Estimates, from a fitted model

In the case of Hg0.99Mg0.01Al2S4, the room-temperature ML-estimated electron effective mass is 0.257 m₀.